Machine-learning estimates for possibly hypothetical materials

the rock-salt TbN(100)/hexagonal BeO(10-10) heterojunction was studied in ML-r2SCAN+rVV10 with HSE06 band edges (remark: 4f levels left out), where its VBM of TbN relative to BeO equals 3.69 eV.

the cubic In2O3(110)/monoclinic La2Si2O7(011) heterojunction, fit 2 was studied in ML-r2SCAN+rVV10 with HSE06 band edges, where its VBM of In2O3 relative to La2Si2O7 equals 0.08 eV.

Within ML-r2SCAN+rVV10 with HSE06 band edges, the rhombohedral CuInO2(01-12)/tetragonal LuPO4(100) heterojunction is found to have a VBM of CuInO2 relative to LuPO4 of 2.81 eV.

Within ML-r2SCAN+rVV10 with HSE06 band edges, the tetragonal InGaAs2(100) [zincblende (110)]/cubic CdS(110) heterojunction is found to have a VBM of InGaAs2 relative to CdS of 1.52 eV.

the cubic CdS(100)/orthorhombic CsS(101) heterojunction, fit 3 was studied in ML-r2SCAN+rVV10 with HSE06 band edges, where its VBM of CdS relative to CsS equals -0.44 eV.

Within ML-r2SCAN+rVV10 with HSE06 band edges, the cubic RbI(100)/cubic C(110) heterojunction is found to have a VBM of RbI relative to C of 0.48 eV.

the orthorhombic AgCuS(110)/cubic K2Pt(111) heterojunction, fit 2 was studied in ML-r2SCAN+rVV10 with HSE06 band edges, where its VBM of AgCuS relative to K2Pt equals 0.35 eV.

Within ML-r2SCAN+rVV10 with HSE06 band edges, P-3m1 MgCl2(0001) on P63/mmc TlInS2(0001) is found to have a VBM of MgCl2 relative to TlInS2 of -4.91 eV.

Within ML-r2SCAN+rVV10 with HSE06 band edges, the cubic SrF2(111)/tetragonal ThOTe(001) heterojunction is found to have a VBM of SrF2 relative to ThOTe of -4.19 eV.

Pmc21 AlGaN2(110) [wurtzite (10-10)] on Fm-3m NaCl(110) was studied in ML-r2SCAN+rVV10 with HSE06 band edges, where its VBM of AlGaN2 relative to NaCl equals 2.12 eV.

the tetragonal BiOCl(001)/rhombohedral NaRhO2(0001) heterojunction was studied in ML-r2SCAN+rVV10 with HSE06 band edges, where its VBM of BiOCl relative to NaRhO2 equals -2.82 eV.

Within ML-r2SCAN+rVV10 with HSE06 band edges, Pnma Sr2Si(001) on P-43m Cu3VS4(110) is found to have a VBM of Sr2Si relative to Cu3VS4 of 1.41 eV.

Within ML-r2SCAN+rVV10 with HSE06 band edges, Pm-3m LaAlO3(110) on Fm-3m CaF2(110) is found to have a VBM of LaAlO3 relative to CaF2 of 3.27 eV.

Within ML-r2SCAN+rVV10 with HSE06 band edges, the trigonal CaZn2As2(10-11)/cubic La2Hf2O7(110) heterojunction is found to have a VBM of CaZn2As2 relative to La2Hf2O7 of 3.88 eV.

P63mc CuI(11-20) on I-42d ZnSnP2(100), fit 2 was studied in ML-r2SCAN+rVV10 with HSE06 band edges, where its VBM of CuI relative to ZnSnP2 equals 0.20 eV.

Within ML-r2SCAN+rVV10 with HSE06 band edges, the tetragonal BaWO4(001)/orthorhombic TlF3(010) heterojunction is found to have a VBM of BaWO4 relative to TlF3 of 2.09 eV.

the tetragonal AgGaSe2(101)/TiSi2-type RuAl2(111) heterojunction was studied in ML-r2SCAN+rVV10 with HSE06 band edges, where its VBM of AgGaSe2 relative to RuAl2 equals -1.32 eV.

the rhombohedral GaF3(10-14)/matlockite-type PbBrF(001) heterojunction was studied in ML-r2SCAN+rVV10 with HSE06 band edges, where its VBM of GaF3 relative to PbBrF equals -4.11 eV.

Within ML-r2SCAN+rVV10 with HSE06 band edges, the tetragonal AlInAs2(100) [zincblende (110)]/6H SiC(0001)A heterojunction, fit 2 is found to have a VBM of AlInAs2 relative to SiC of 0.83 eV.

Within ML-r2SCAN+rVV10 with HSE06 band edges, Pmn21 Cu2HgSiS4(110) on Fm-3m BaSe(100) is found to have a VBM of Cu2HgSiS4 relative to BaSe of 0.23 eV.

the orthorhombic Na3AgO2(110)/α-Mg3Sb2(0001) heterojunction was studied in ML-r2SCAN+rVV10 with HSE06 band edges, where its VBM of Na3AgO2 relative to Mg3Sb2 equals -1.57 eV.

the hexagonal AlN(10-10)/tetragonal BaTe3(101) heterojunction was studied in ML-r2SCAN+rVV10 with HSE06 band edges, where its VBM of AlN relative to BaTe3 equals -1.60 eV.

the hexagonal BeO(11-20)/tetragonal Rb2CaH4(001) heterojunction was studied in ML-r2SCAN+rVV10 with HSE06 band edges, where its VBM of BeO relative to Rb2CaH4 equals -1.54 eV.

Within ML-r2SCAN+rVV10 with HSE06 band edges, the tetragonal Sr2TiO4(001)/pyrochlore La2Zr2O7(110) heterojunction is found to have a VBM of Sr2TiO4 relative to La2Zr2O7 of 0.84 eV.

Within ML-r2SCAN+rVV10 with HSE06 band edges, P-3m1 MgCl2(0001) on P213 RuSi(110) is found to have a VBM of MgCl2 relative to RuSi of -3.79 eV.

the tetragonal KGa3(110)/trigonal Tm2O2S(0001) heterojunction was studied in ML-r2SCAN+rVV10 with HSE06 band edges (remark: 4f levels left out), where its VBM of KGa3 relative to Tm2O2S equals 2.69 eV.

the antiperovskite K3OI(100)/cubic CeO2(110) heterojunction, fit 2 was studied in ML-r2SCAN+rVV10 with HSE06 band edges, where its VBM of K3OI relative to CeO2 equals 1.04 eV.

the perovskite LaLuO3(001)/trigonal La2O3(0001) heterojunction was studied in ML-r2SCAN+rVV10 with HSE06 band edges, where its VBM of LaLuO3 relative to La2O3 equals 0.16 eV.

Within ML-r2SCAN+rVV10 with HSE06 band edges, Pnma LaInO3(110) on Fd-3m C(111), fit 2 is found to have a VBM of LaInO3 relative to C of -0.76 eV.

Within ML-r2SCAN+rVV10 with HSE06 band edges, the rhombohedral Al2O3(01-12)/anti-Ruddlesden-Popper Ca4P2O(001) heterojunction is found to have a VBM of Al2O3 relative to Ca4P2O of -3.64 eV.

Within ML-r2SCAN+rVV10 with HSE06 band edges, the tetragonal AlInAs2(100) [zincblende (110)]/defect chalcopyrite ZnIn2Te4(100) heterojunction is found to have a VBM of AlInAs2 relative to ZnIn2Te4 of 0.11 eV.

the tetragonal HgCdTe2(100) [zincblende (110)]/cubic ScPdSb(110) heterojunction was studied in ML-r2SCAN+rVV10 with HSE06 band edges, where its VBM of HgCdTe2 relative to ScPdSb equals -1.13 eV.